## Ca₁₂Ti₆NiBi₂Sb₁₂ in Amm2
ML-r2SCAN results
shear modulus: 31.7 GPa

## Ba₂MgO₃ in Immm
ML-r2SCAN results
shear modulus: 37.3 GPa

## CaCoIrGe₂ in P4̄m2
ML-r2SCAN results
shear modulus: 66 GPa

## Sr₃Zn₄Ga₂ in C2/m
ML-r2SCAN results
shear modulus: 23.0 GPa

## LiTi₂Ta₄Bi₂ in P4/mmm
ML-r2SCAN results
shear modulus: 27.9 GPa

## BaMoS3 in Pm-3m
ML-PBEsol results
shear modulus: 45.3 GPa

## Cs₂Ta₂O₅ in P4₂/mmc
ML-r2SCAN+U results
shear modulus: 59 GPa

## SiSn₃Ge₂O₁₂ in Pbcn
ML-r2SCAN+rVV10 results
shear modulus: 123 GPa

## La₅Zr₃Ga₃CuSn in I4/mmm
ML-r2SCAN results
shear modulus: 28.5 GPa

## La3NiAu6Ge4 in P42/mmc
ML-r2SCAN results
shear modulus: 31.9 GPa

## TbZn2 in P31m
ML-r2SCAN results
shear modulus: 41.8 GPa

## CaLaMnNb₅Ni₂O₁₈ in P1̄
ML-r2SCAN+U results
shear modulus: 71 GPa

## VCo₆Al₅ in Cmmm
ML-r2SCAN results
shear modulus: 121 GPa

## TiPd4Sn in C2/m
ML-r2SCAN results
shear modulus: 40.7 GPa

## In2GaAlP4 in I-4
ML-r2SCAN results
shear modulus: 43.8 GPa

## CaIrMn₁₁ in C2/m
ML-r2SCAN results
shear modulus: 52 GPa